Properties predicted by machine learning for possibly hypothetical materials (not simulated directly):

Calculations on ordered Sr0.5Ca0.5TmTlBr6 in P-1 with ML-r2SCAN + spin-orbit coupling yield a spin splitting of the valence band of 0.00 meV. Calculations on Cr3Au5 in Cmmm with ML-r2SCAN+rVV10 yield an E of 128 GPa. Calculations on TiMn4Ga2O11 in Pbam with ML-HSE06 yield a predicted direct band gap of 2.73 eV. Calculations on Ca3Ir2Pt2As4 in P-3m1 with ML-r²SCAN yield a θ_D of 241 K. With ML-r²SCAN, we obtain for Li3Mg4Cr6B28 in P6/mmm a C33 of 319 GPa. Calculations on BaGa2Si2As2 in Imm2 with ML-r2SCAN+rVV10 yield a vibrational contribution to the free energy at 200 K of 10.8 meV per atom. With ML-r2SCAN+U shifted to the HSE06 gap, we obtain for Sr3NiMnO6 in R-3c a direct-transition absorption onset at α = 10 × 10⁴ cm⁻¹ of 4.25 eV. Calculations on AlCrF8 in Cmcm (absolute temperature 300 K) with ML-r²SCAN yield a median mean free path of heat-carrying phonons of 7.7 nm. Calculations on Hf3Co6Si2 in Im-3m with ML-r²SCAN yield a J_s of 0.332 T. Calculations on Rb3SiSe3 in C2/m with ML-r2SCAN+rVV10 and r2SCAN yield a vibrational frequency with the highest IR intensity of 430 cm⁻¹. With ML-r2SCAN+rVV10, we obtain for C28H32ClCuN8S4 in I-4 an effective electron mass in the c direction of 7.7 mₑ. With ML-r2SCAN + spin-orbit coupling, we obtain for HAg5F6 in C2/m a valence-band spin-splitting constant of 0.0000 eV Å. Calculations on TaMo2 in I4/mmm with ML-r²SCAN yield a CIE 1976 lightness of 79.9. With ML-r2SCAN+rVV10, we obtain for Fm-3m TaC(100) on P63mc MgTe(10-10), fit 3 an interface dipole of -1.18 eV. With ML-r²SCAN, we obtain for Zn3MnVN4 in P-42_1m a longitudinal elastic wave velocity (v_l) of 6.37 km s⁻¹. With ML-r2SCAN+rVV10, we obtain for Fr2RbTl3I6 in C2/m a predicted SOC-corrected minimum direct gap of 3.05 eV. With ML-r2SCAN+rVV10, we obtain for SbO4H8I2 in C2/m a vibrational contribution to the free energy at 600 K of 65 meV per atom. With ML-r²SCAN, we obtain for YAl2Ni8Rh4 in Fmm2 an ε″ (interband, 5 eV) of 6.84. With ML-r2SCAN+rVV10, we obtain for Mn2PdIrS5 in C2 a J_s of 0.004 T. Calculations on Ce3AgSiS7 in P6_3 with ML-r2SCAN shifted to the HSE06 gap yield a birefringence at 589 nm of 0.036. Calculations on the NbC (110)/V (110) interface with ML-r2SCAN+rVV10 (remark: this method failed a lab check) yield a min(W_sep, 2γ_metal) of 5.4 J/m². With ML-r2SCAN+rVV10 with HSE06 band edges, we obtain for the W2B (101)/BaSiO3 (001) interface (remark: this method failed a lab check) a p-type SBH of 5.02 eV. Calculations on Y4ScSe7 in Cm with ML-r2SCAN+rVV10 yield a B/G of 1.95. Calculations on BaCa2RuO5 in Immm with ML-r²SCAN yield a C33 of 252 GPa.